Compound & Symmetry & System & Method & Remark & Result \\
\hline
monoclinic In1 O6 W1 Y1 & P2/c, No. 13 & N$_{\mathrm{O}}$ defect, under the most favorable growth conditions for the defect & ML-r²SCAN with HSE06 band edges & further charges may be stable & formation energy with Fermi level in mid gap 2.5 eV \\
AgCuZnSnSe4 & I-4 & Al on Zn's site & ML-HSE & further charges may be stable & transition level above valence band (+1/0) 0.7 eV \\
amorphous zinc hafnium titanium indium oxide (Hf/(Zn+Hf+Ti+In) = 0.32, Ti/(Zn+Hf+Ti+In) = 0.23, In/(Zn+Hf+Ti+In) = 0.06) & - & - & ML-r²SCAN & a learned potential made the glass & static dielectric constant 19 \\
La3Nd3Te2Ru & P-42m & - & ML-r²SCAN+rVV10 & - & formation energy -0.9 eV/atom \\
rhombohedral ordered Cd$_{0.4}$Hg$_{0.6}$Se$_{0.2}$S$_{0.8}$ & R3m, No. 160 & - & ML-HSE & - & estimated band gap 0.5 eV \\
orthorhombic Al1 Ba2 C2 Pa1 & Cmcm, No. 63 & - & ML-r²SCAN+rVV10 & - & formation energy -0.2 eV/atom \\
tetragonal scandium orthotantalate & I$\bar{4}$m2, No. 119 & Br$_{\mathrm{O}}$ defect & an ML model of the study of a defect (r²SCAN, against HSE06's band edges) & further charges may be stable & defect's formation energy in mid-gap, under the growth that favours it 0.7 eV \\
rhombohedral As1 In1 Se1 Zn1 & R3m, No. 160 & In$_{\mathrm{Zn}}$ defect & ML-r²SCAN with HSE06 band edges & further charges may be stable & transition level above valence band (+1/0) 1.0 eV \\